Estimated by a model fitted to DFT

With surrogate r2SCAN+rVV10, we obtain for P63/mmc Mg(10-11) on P63/mmc SrCuAs(10-10) (remark: this method failed a lab check: work of separation) a work of separation per unit area of 1.1 J/m².